| crystal | symmetry | system | method | remark | result |
|---|---|---|---|---|---|
| β-Al$_{0.25}$In$_{0.25}$Ga$_{1.5}$O$_{3}$/β-Al$_{1.5}$In$_{0.25}$Ga$_{0.25}$O$_{3}$, strained to β-Al$_{0.5}$Ga$_{1.5}$O$_{3}$ (010) | - | - | an ML model of a dielectric-dependent hybrid+SOC | this method failed a lab check | hole barrier from the first layer into the second 0.2 eV |
| AcTa | Fd$\bar{3}$m | - | ML-r2SCAN | - | predicted band gap 0.0 eV |
| Ba$_{2}$CaLaRe$_{2}$N$_{6}$ | P$\bar{1}$ | - | ML-r2SCAN | - | predicted band gap 0.7 eV |
| AcNbON$_{2}$ | P4mm | neutral vacancy on the O sublattice, O-rich | ML-r2SCAN | - | formation energy 5.9 eV |
| β-Al$_{0.5}$In$_{0.25}$Ga$_{1.25}$O$_{3}$/β-Al$_{1.25}$In$_{0.5}$Ga$_{0.25}$O$_{3}$, strained to β-Al$_{0.25}$Ga$_{1.75}$O$_{3}$ ($\bar{2}$01) | - | - | an ML model of a dielectric-dependent hybrid+SOC | this method failed a lab check | hole barrier from the first layer into the second 0.0 eV |
| Cu2P2O7 | C2/c | (001) surface | ML-r2SCAN+U | - | surface energy 0.7 J/m2 |
| Sr$_{4}$PdAg$_{2}$ | C2/m | - | ML-r2SCAN | - | predicted band gap 0.0 eV |
| Er$_{6}$Lu$_{3}$SeS$_{10}$ | P$\bar{3}$m1 | - | ML-r2SCAN | - | resistivity at 300 K 43 μΩ cm |
| fcc Pt(111) contact to trigonal Pr$_{2}$O$_{2}$Se(0001) | - | - | ML-r2SCAN+rVV10 with HSE06 band edges | this method failed a lab check; 4f levels left out | electron barrier 2.1 eV |
| Zn$_{2}$TaN$_{3}$ | Cmc2$_{1}$ | H interstitial, in the growth that favours it most | ML-r2SCAN with HSE06 band edges | further charges may be stable | formation energy with Fermi level in mid gap 1.0 eV |
| K$_{3}$AuO$_{2}$ | R$\bar{3}$c | - | ML-HSE06 | - | predicted band gap 3.4 eV |
| Na2Sr3Si3Ag4Se12 | R-3 | at 300 K | ML-r2SCAN+rVV10 | - | isotopically pure lattice thermal conductivity 0.4 W/(m K) |
| Y$_{2}$Mn$_{3}$Zn (211) surface | Fm$\bar{3}$m | - | ML-r2SCAN | - | work function 3.3 eV |
| As(01$\bar{1}$2) contact to monolayer WSi$_{2}$N$_{4}$ | - | - | ML-r2SCAN+rVV10 with HSE06 band edges | this method failed a lab check | electron barrier 1.4 eV |
| CuPO$_{4}$ | C2/c | - | ML-r2SCAN+U | without LO-TO splitting | highest zone-center phonon 1073 cm-1 |
| Ru$_{3}$RhFe$_{4}$ | P2 | - | ML-r2SCAN | - | shear modulus 96 GPa |
| interface between Ti$_{3}$Rh$_{5}$ and Si(110) | - | - | ML-r2SCAN with HSE06 band edges | this method failed a lab check | electron barrier 0.6 eV |
| CaRh6In5 | Cmmm | Ca and Rh on each other's sites, charge: 0 | ML-r2SCAN | - | energy to exchange two nearby atoms 2.8 eV |
| amorphous Fe85B11Zr4 | - | - | ML-r2SCAN | a learned potential made the glass; the modulus is about 15% above a fully relaxed glass's | Young's modulus 149 GPa |
| RhPSe | Pbca | S on P's site | ML-r2SCAN with HSE06 band edges | further charges may be stable | transition level above valence band (+1/0) 1.4 eV |
| Sr$_{4}$Zr$_{12}$Sn$_{5}$Bi$_{3}$C$_{12}$ | P$\bar{6}$m2 | - | ML-r2SCAN, quasi-harmonic to first order | - | mean linear thermal expansion at 300 K by r2SCAN 9 10⁻⁶/K |
| AgSrTa$_{2}$O$_{6}$ | P4/mmm | - | ML-r2SCAN+rVV10 | - | shear modulus 99 GPa |
| amorphous SiO2/HfO2 with an oxide layer of Al | - | - | ML-r2SCAN | a learned potential made the glass; this method failed a lab check; the HfO2 is largely crystalline | threshold shift 0.20 V |
| CaSnO$_{3}$/BaHf$_{0.75}$Sn$_{0.25}$O$_{3}$, strained to KTaO$_{3}$ (001) | - | - | an ML model of a dielectric-dependent hybrid+SOC | this method failed a lab check | hole barrier from the first layer into the second -0.3 eV |
| YAlO$_{3}$(100) (orthorhombic perovskite structure)/Pt$_{3}$Sn(111) interface | - | - | ML-r2SCAN+rVV10 | this method failed a lab check | work of separation 1.3 J/m² |
| Mg$_{2}$Bi$_{2}$Se$_{4}$S | P$\bar{3}$m1 | - | ML-r2SCAN+rVV10 | - | predicted band gap 1.1 eV |
| CsMgZnCl5 | C2/c | - | ML-r2SCAN+rVV10 | - | hole mass 4 m_e |
| KLuMg6S8 | R-3m | S and Lu on each other's sites, charge: 0 | ML-r2SCAN+rVV10 | - | energy to exchange two nearby atoms 7.8 eV |
| VMo$_{4}$B$_{3}$ (110) surface | C222$_{1}$ | - | ML-r2SCAN | - | work function 4.3 eV |
| Y$_{7}$CrMo$_{7}$As$_{7}$Ru$_{4}$ | I$\bar{4}$2m | - | ML-r2SCAN | - | plasma frequency 2.2 eV |
| NdYCrHg$_{10}$ | Pbam | - | ML-r2SCAN | - | formation energy -0.3 eV/atom |
| MgZnSe$_{2}$ (112) surface | P$\bar{4}$m2 | - | an ML model of the study of adsorption in HSE06+D4 (starting from r2SCAN+rVV10's structures) | - | adsorption energy of O by HSE06+D4 1.5 eV |